Values estimated by a neural network for known or invented materials (not simulated directly):

When an Y3Si5/β-Ga2O3(001) stack is calculated with ML-r²SCAN with HSE06 band edges (remark: this method failed a lab check), the Φ_Bn is -0.10 eV. We ran ML-r²SCAN and r²SCAN+rVV10 on TaOF3 in Cmcm and found that its high-frequency relative permittivity is 3.23. We ran ML-r²SCAN on BrO4TmW in P-1, #2 (calculated at 300 K) and found that its phonon thermal conductivity of the isotopically pure crystal is 1.58 W/m·K. When the (001) facet of KNa2Nb2Rb3Te8 in Pm, #6 is calculated with ML-r²SCAN, the surface energy is 0.14 J/m2. When BeCaI4 in I4_1/amd, #141 is calculated with ML-r²SCAN, the K_0 is 19.3 GPa. We ran ML-r²SCAN+rVV10 on H5I2MoN6NaO4 in P2_1/c, #14 and found that its formation energy from the elements is -0.61 eV per atom. When a-(Zn0.73Mg0.27)O is calculated with ML-r²SCAN+rVV10 (remark: a learned potential made the glass), the formation energy is -1.86 eV per atom. We ran an ML model of a dielectric-dependent hybrid with spin–orbit coupling on a LaAl0.75In0.25O3/PbZrO3 heterostructure (substrate: PbTiO3(001)) (remark: this method failed a lab check) and found that its conduction band offset E_c(PbZrO3) − E_c(LaAl0.75In0.25O3) is -2.01 eV. We ran ML-r²SCAN on Cd8Zn8OSe7S8 in P1 and found that its estimated E_gap is 1.25 eV. When monolayer SnO on Sb(01-12) is calculated with ML-r²SCAN+rVV10, the unrelaxed work of separation W_sep is 0.30 J/m2. When ScCo6Si6 in P6/mmm is calculated with ML-r²SCAN, the plasma frequency is 3.31 eV. When LaMgO2 in P3m1 is calculated with ML-HSE06, the estimated E_gap is 0.00 eV.